Machine-learning estimates, not calculations

{"formula": "zinc-blende ZnS", "case": "substitutional magnesium on the zinc sublattice next to a N_S substitution", "xc": "surrogate HSE06", "binding energy associated with Mg_Zn(0) + N_S(0) → Mg_Zn–N_S(0) [eV]": 0.42}
{"formula": "zinc-blende GaAs", "case": "Cd_Ga-Se_As complex", "xc": "ML-predicted HSE06", "pair binding energy at total charge 0 [eV]": 0.56}
{"formula": "HfZrO4", "sg": "Pc", "case": "substitutional S on the O site next to the Ta_Zr substitutional defect, an ordered alloy", "xc": "ML-predicted HSE06", "binding energy in the neutral charge state [eV]": 0.38}
{"formula": "bixbyite In2O3", "case": "H_i-N_i pair", "xc": "ML-estimated HSE06", "defect-pair binding energy for H_i(+1) + N_i(+2) → H_i–N_i(+3) [eV]": -0.48}
{"formula": "3C-SiC", "sg": "F-43m", "case": "1NN complex of one Mn atom in an interstitial position with the Na-on-Si substitution", "xc": "ML-HSE06", "binding energy for all-neutral constituents [eV]": 3.96}
{"formula": "rutile GeO2", "case": "Sc atom occupying a Ge site next to Zn replacing a Ge atom", "xc": "estimated HSE06", "neutral binding energy [eV]": 0.92}
{"formula": "diamond cubic Si", "sg": "Fd-3m", "case": "Al_Si-Hf_Si pair", "xc": "ML-HSE06", "energy lowering upon pairing, Al_Si(-1) + Hf_Si(0) → Al_Si–Hf_Si(-1) [eV]": -0.06}
{"formula": "cubic Sc2O3", "sg": "Ia-3", "case": "Be_Sc substitution paired with a W_Sc substitution", "xc": "ML-estimated HSE06", "binding energy of the -3 complex [eV]": 0}